Machine-learning estimates for known or invented materials (not simulated directly).

When Cu<sub>2</sub>BrCl<sub>3</sub> (#12) is calculated with ML-r2SCAN+U+rVV10 shifted to the HSE06 gap, the double refraction for 589 nm light is 0.73.

When cadmium palladium oxide (Cd<sub>4</sub>PdO<sub>6</sub>) (#167) is calculated with ML-r2SCAN, the phonon zero-point energy E<sub>ZP</sub> is 53.0 meV atom⁻¹.

When lithium strontium antimonide (Li<sub>4</sub>SrSb<sub>2</sub>) (#166) (300 K) is calculated with ML-r2SCAN+rVV10, the percentage contribution of tunneling to thermal conductivity is 3.0.

When Sc<sub>2</sub>B<sub>3</sub>C (#63) is calculated with ML-r2SCAN, the crystal density is 3.71 g/cm3.

When calcium yttrium oxide (CaY<sub>2</sub>O<sub>4</sub>) (#57) is calculated with ML-r2SCAN, the energy separation to the next conduction band is 0.23 eV.

We ran ML-r2SCAN+rVV10 on Rb<sub>2</sub>SnBr<sub>2</sub>Cl<sub>4</sub> (#99) and found that its estimated rate of change of the minimum vertical gap with the natural logarithm of volume is 1.19 eV.

We ran ML-r2SCAN+U on Mg4Se3SF16 (C2) and found that its elastic constant C<sub>44</sub> is 20.7 GPa.

We ran ML-r2SCAN on intermetallic ZrNiZnSn (#216) and found that its crystal density is 8.27 g/cm3.

When monoclinic Cl2I4Rb2Th (C2/m) is calculated with ML-r2SCAN+rVV10, the lattice vibrational free energy at 100 K is 1.1 meV atom⁻¹.

When triclinic ClS4U (P-1) is calculated with ML-r2SCAN+rVV10, the maximum sphere-projected spin moment is 1.44 Bohr magnetons.

When chromium nickel boride (CrNiB<sub>4</sub>) (#55) is calculated with ML-r2SCAN, the speed of sound (longitudinal) is 9.30 km s⁻¹.

We ran ML-r2SCAN+rVV10 shifted to the HSE06 gap on Hf<sub>2</sub>H<sub>14</sub>N<sub>6</sub>O<sub>6</sub>P<sub>2</sub>Zn (#43) and found that its n<sub>∞</sub> is 1.71.